Within ML-HSE06, Na<sub>4</sub>SrV<sub>3</sub>F<sub>24</sub> (P-1) is found to have a predicted band gap of 2.47 eV. AlB<sub>4</sub>P<sub>4</sub>N (Pm) was studied in ML-evGW0, where its predicted band gap equals 1.92 eV. Within ML-HSE06, CuHg<sub>2</sub>GaTe<sub>4</sub> (I-4) is found to have a predicted band gap of 0.64 eV. CsYMgTe<sub>3</sub> (Cmcm) was studied in ML-DD-r²SCANH with spin-orbit coupling, where its predicted band gap equals 2.82 eV. Within ML-HSE06, RbNpCl<sub>6</sub> (R-3m) is found to have a predicted band gap of 2.43 eV. KLiBaH<sub>4</sub> (I4/m) was studied in ML-HSE06, where its predicted band gap equals 3.80 eV. Ag<sub>2</sub>InF<sub>8</sub> (I422) was studied in ML-HSE06, where its predicted band gap equals 0.03 eV. Within ML-HSE06, KAgBe<sub>2</sub>F<sub>6</sub> (C2/c) is found to have a predicted band gap of 5.27 eV.